Approximate values from a learned model for real and hypothetical materials (not first-principles results)

1. monoclinic Gd3P3Se4O8 [Pm, monoclinic], (010) face, from the bulk band edges: ML-DFT-r2SCAN E_vac − E_VBM 5.86 eV
2. monoclinic iridium triiodide (IrI3) [C2/m, monoclinic], T/K = 300: ML-r2SCAN+rVV10 κL (isotopically pure) 3.9 W/m·K
3. hexagonal Cr2CSe [P63/mmc, hexagonal], neutral chromium vacancy defect, Cr-rich: ML-DFT-r2SCAN formation energy 1.40 eV
4. monoclinic RuHf7BaO16 [Cm, monoclinic]: ML-DFT-r2SCAN hole effective mass mh* 15.4 m0
5. orthorhombic MoTi3Sr6O14 [Pmm2, orthorhombic]: ML-DFT-HSE06 predicted energy gap 0.57 eV
6. a-Zr–Ge–Ta–O (18.2 at.% Zr, 13.6 at.% Ge, 1.3 at.% Ta and 66.9 at.% O): ML-DFT-r2SCAN (remark: a learned potential made the glass) static dielectric constant 15.3
7. TbPtSb [F-43m], interstitial H, in the growth that favours it most: ML-r2SCAN with HSE06 band edges (remark: further charges may be stable) formation energy (EF = Eg/2) 1.60 eV
8. monoclinic In12Tl4Mg21Si3 [P21/m, monoclinic], (110) face: ML-DFT-r2SCAN adsorption energy E_ads of H at the r2SCAN level -0.24 eV
9. Fe(110) coating on LaOBr(001) (matlockite structure): ML-r2SCAN+rVV10 with HSE06 band edges Schottky barrier to the conduction band 1.29 eV
10. Ti(0001) coating on Y2O3(110) (bixbyite structure): ML-r2SCAN+rVV10 (remark: this method failed a lab check) interfacial cleavage energy 1.94 J/m2
11. orthorhombic PdNa2Se2 [Immm, orthorhombic]: ML-r2SCAN+rVV10 ε(0) 11.5
12. triclinic Mo2ZnLaK2CO9 [P-1, triclinic]: ML-DFT-r2SCAN shear modulus G 19.2 GPa
13. monoclinic Al2InAs3 [Cc, monoclinic]: ML-DFT-r2SCAN ε∞ (r2SCAN) 9.2
14. SrS2O7 [P-1], (01-1) surface, from the bulk band edges: ML-DFT-HSE06 E_vac − E_VBM 9.60 eV
15. tetragonal Ba2K2OTe2 [I4/mmm, tetragonal], T/K = 300: ML-DFT-r2SCAN κL (isotopically pure) 1.55 W/m·K
16. ZnTeO3 [P-31c]: ML-r2SCAN+rVV10 formation enthalpy -1.30 eV per atom
17. ML SnS on a Ti(0001) electrode: ML-r2SCAN+rVV10 work of separation without relaxation 4.99 J/m2
18. monoclinic Sr3Ca4Si18Mo2 [C2/m, monoclinic]: ML-DFT-r2SCAN predicted energy gap 0.00 eV
19. InAs0.1875P0.375Sb0.4375/AlSb heterostructure, strained to Al0.4375Ga0.5625Sb (001): ML-HSE06 + spin-orbit coupling (remark: this method failed a lab check) VBO (InAs0.1875P0.375Sb0.4375 − AlSb) 0.12 eV
20. orthorhombic V2P4S13 [Cmc21, orthorhombic]: ML-r2SCAN+rVV10 formation enthalpy -0.50 eV per atom
21. orthorhombic LiK2AsO4 [P212121, orthorhombic], neutral lithium vacancy defect, Li-rich: ML-DFT-r2SCAN formation energy 5.44 eV
22. monoclinic ScEu2Se3 [C2/m, monoclinic]: ML-r2SCAN+rVV10 (remark: without LO-TO splitting) maximum zone-center phonon frequency (no LO-TO splitting) 220 cm^-1
23. largely disordered LuPt on amorphous HfSiO4: ML-DFT-r2SCAN (remark: a learned potential made the glass; this method failed a lab check) effective workfunction Φ_eff 3.83 eV
24. amorphous Ge20In17Te58S5: ML-r2SCAN+rVV10 (remark: a learned potential made the glass) formation energy per atom (E_form) -0.12 eV per atom
25. AlAs2O6 [P63]: ML-DFT-r2SCAN hole effective mass mh* 5.3 m0
26. triclinic Zn4Mg3Ca6Ba3S16 [P1, triclinic], (10-1) face, from the bulk band edges: ML-DFT-r2SCAN E_vac − E_VBM 4.92 eV
27. a-InAsTe (atomic ratio In:As:Te = 18:28:54): ML-r2SCAN+rVV10 (remark: a learned potential made the glass) mass density ρm 5.52 g/cm³
28. rhombohedral Ni12CaB6 [R-3m, rhombohedral]: ML-DFT-r2SCAN shear modulus G 102 GPa
29. amorphous Sn44In43Mg13 oxide: ML-DFT-r2SCAN (remark: a learned potential made the glass) static dielectric constant 15.0
30. a-GaAsSe (atomic ratio Ga:As:Se = 13:37:50): an ML model of a learned potential ρ_mass 4.46 g/cm³
31. R-3m TlBiS2(0001)/P42/nmc Zn3P2(101): ML-r2SCAN+rVV10 with HSE06 band edges VBO (TlBiS2 − Zn3P2) -0.47 eV
32. SrCaNp2O8 [P2/c]: ML-DFT-r2SCAN formation enthalpy -3.19 eV per atom